# Estimates from a network trained on simulations for possibly hypothetical materials (not first-principles results)

- Rb2PbO3 (rubidium lead oxide) [Pnma, No. 62], neutral O vacancy, O-rich: ML-r2SCAN energy of formation 1.61 eV
- intermetallic Ag3BiPd4 [C2/m, No. 12], neutral Pd vacancy, Pd-rich: ML-r2SCAN+rVV10 energy of formation 0.74 eV
- AlBP2 [I-42d, No. 122], neutral B vacancy, B-rich: ML-r2SCAN energy of formation 3.81 eV
- Hf3ZnN (hafnium zinc nitride) [Cmcm, No. 63], neutral N vacancy, N-rich: ML-r2SCAN energy of formation 4.76 eV
- CaAg2ZnIn [R32], neutral Zn vacancy, Zn-rich: ML-r2SCAN energy of formation 0.74 eV
- AsCdGa2LiO6 [P1, No. 1], neutral Li vacancy, Li-rich: ML-r2SCAN energy of formation 4.70 eV
- As2S2Te [Cm, No. 8], neutral S vacancy, S-rich: ML-r2SCAN energy of formation 1.06 eV
- AgNO3 [Pbca, No. 61], neutral O vacancy, O-rich: ML-r2SCAN energy of formation 1.12 eV